compound & symmetry & case & theory & remark & result \\
\hline
CuWNF5 & Cm & - & ML-HSE & - & static permittivity 6.0 \\
Co(Zr) alloy at 550 K & - & - & ML-r²SCAN & - & free energy of segregation to grain boundaries -1.0 eV \\
MgY2S4 & Fd-3m & interstitial Mg & ML-HSE & further charges may be stable & transition level above valence band (+1/0) 2.8 eV \\
Ce6B2Te3N8 & Ibam & - & ML-r²SCAN & - & electronic permittivity by r2SCAN 12 \\
CdGa4P4Se & P1 & P-on-Se antisite & ML-r2SCAN+rVV10 with HSE06 band edges & further charges may be stable & transition level above valence band (0/-1) 0.2 eV \\
Ba8HfZr7O24 & I4/mmm & - & ML-r²SCAN & - & estimated band gap 3.7 eV \\
LuPt3 & P-4m2 & neutral vacancy on the Pt sublattice, under platinum-rich conditions & ML-r²SCAN & - & defect formation energy 1.3 eV \\
bilayer TaTcTe4 & - & - & ML-r2SCAN+rVV10 & this method failed a lab check & work of separation 0.35 J/m² \\
Ca5FeW6O20 & F-43m & - & ML-r2SCAN+U & - & bulk modulus 171 GPa \\
AuSCl & P21/c & (001) surface & ML-r²SCAN & - & ionization energy 7.0 eV \\
MgHg2S3 & Imm2 & Pm on the Hg site & ML-HSE & further charges may be stable; 4f levels left out & transition level above valence band (+1/0) 1.5 eV \\
WSSe monolayer (S side down)/HfTe2 & - & - & ML-r2SCAN+rVV10 & - & unrelaxed work of separation 0.3 J/m² \\
InSe monolayer/CoSi2 (110) & - & - & ML-r2SCAN+rVV10 with HSE06 band edges & this method failed a lab check & electron barrier 0.5 eV \\
BaPtAs & P-6m2 & (10-11) surface & an ML model of the study of adsorption in HSE06 (starting from r2SCAN's structures) & - & adsorption energy of H by HSE06 -0.4 eV \\
As4Te3Se3 & Cm & - & ML-r2SCAN+rVV10 & without LO-TO splitting & top optical phonon 229 cm-1 \\
Ag (111) deposited on Ca-terminated CaZrO3 (010) & - & - & ML-r2SCAN+rVV10 with HSE06 band edges & - & electron barrier 2.5 eV \\